Task: estimate the ML-r2SCAN+rVV10 result for bilayer SnZnTeO6 (remark: this method failed a lab check).
Answer: work of separation 0.446 J/m²

Q: What does ML-r2SCAN+rVV10 give for ScAsS₄ (2L) (remark: this method failed a lab check)?
A: The work of separation is 0.239 J/m².

Q: What does ML-r2SCAN+rVV10 give for CuSBr (2L) (remark: this method failed a lab check)?
A: The work of separation is 0.298 J/m².

Task: estimate the ML-r2SCAN+rVV10 result for GaTe₅ (2L) (remark: this method failed a lab check).
Answer: work of separation 0.330 J/m²

Q: What does ML-r2SCAN+rVV10 give for CoI₂ (2L) (remark: this method failed a lab check)?
A: The work of separation is 0.217 J/m².

Q: What does ML-r2SCAN+rVV10 give for bilayer MnS (remark: this method failed a lab check)?
A: The work of separation is 0.381 J/m².

Q: What does ML-r2SCAN+rVV10 give for CrCu₂Te₄ (2L) (remark: this method failed a lab check)?
A: The work of separation is 0.394 J/m².

Task: estimate the ML-r2SCAN+rVV10 result for MnTe₂ (2L) (remark: this method failed a lab check).
Answer: work of separation 0.384 J/m²

Task: estimate the ML-r2SCAN+rVV10 result for La₂TeI₂ (2L) (remark: this method failed a lab check).
Answer: work of separation 0.206 J/m²

Task: estimate the ML-r2SCAN+rVV10 result for bilayer Li2SeO3 (remark: this method failed a lab check).
Answer: work of separation 0.254 J/m²

Task: estimate the ML-r2SCAN+rVV10 result for TiAuI (2L) (remark: this method failed a lab check).
Answer: work of separation 0.300 J/m²

Q: What does ML-r2SCAN+rVV10 give for ThS₂I₂ (2L) (remark: this method failed a lab check)?
A: The work of separation is 0.205 J/m².

Q: What does ML-r2SCAN+rVV10 give for bilayer RuOCl2 (remark: this method failed a lab check)?
A: The work of separation is 0.270 J/m².

Task: estimate the ML-r2SCAN+rVV10 result for bilayer CaB2N2H10 (remark: this method failed a lab check).
Answer: work of separation 0.277 J/m²

Q: What does ML-r2SCAN+rVV10 give for CaSe (2L) (remark: this method failed a lab check)?
A: The work of separation is 0.304 J/m².

Q: What does ML-r2SCAN+rVV10 give for ScHCl (2L) (remark: this method failed a lab check)?
A: The work of separation is 0.232 J/m².

Task: estimate the ML-r2SCAN+rVV10 result for NbCo₂Cl₂ (2L) (remark: this method failed a lab check).
Answer: work of separation 0.288 J/m²

Task: estimate the ML-r2SCAN+rVV10 result for bilayer FeOI (remark: this method failed a lab check).
Answer: work of separation 0.258 J/m²

Q: What does ML-r2SCAN+rVV10 give for Ta₂S (2L) (remark: this method failed a lab check)?
A: The work of separation is 0.622 J/m².

Task: estimate the ML-r2SCAN+rVV10 result for bilayer PSe2 (remark: this method failed a lab check).
Answer: work of separation 0.276 J/m²

Q: What does ML-r2SCAN+rVV10 give for Ti₂PS₂ (2L) (remark: this method failed a lab check)?
A: The work of separation is 0.371 J/m².

Q: What does ML-r2SCAN+rVV10 give for bilayer MoNI3 (remark: this method failed a lab check)?
A: The work of separation is 0.216 J/m².

Q: What does ML-r2SCAN+rVV10 give for TeSe₂ (2L) (remark: this method failed a lab check)?
A: The work of separation is 0.298 J/m².

Task: estimate the ML-r2SCAN+rVV10 result for VPS₃ (2L) (remark: this method failed a lab check).
Answer: work of separation 0.264 J/m²

Q: What does ML-r2SCAN+rVV10 give for bilayer In2AsSe2 (remark: this method failed a lab check)?
A: The work of separation is 0.285 J/m².

Q: What does ML-r2SCAN+rVV10 give for Pb₂Bi₂S₅ (2L) (remark: this method failed a lab check)?
A: The work of separation is 0.286 J/m².

Q: What does ML-r2SCAN+rVV10 give for CuTe₂Br (2L) (remark: this method failed a lab check)?
A: The work of separation is 0.314 J/m².

Q: What does ML-r2SCAN+rVV10 give for P₂Se (2L) (remark: this method failed a lab check)?
A: The work of separation is 0.308 J/m².

Q: What does ML-r2SCAN+rVV10 give for bilayer FeCoTe4 (remark: this method failed a lab check)?
A: The work of separation is 0.566 J/m².

Task: estimate the ML-r2SCAN+rVV10 result for Hf₅P₂Se₄ (2L) (remark: this method failed a lab check).
Answer: work of separation 0.386 J/m²

Task: estimate the ML-r2SCAN+rVV10 result for WCu₂I₄ (2L) (remark: this method failed a lab check).
Answer: work of separation 0.255 J/m²

Q: What does ML-r2SCAN+rVV10 give for bilayer SnTeS (remark: this method failed a lab check)?
A: The work of separation is 0.267 J/m².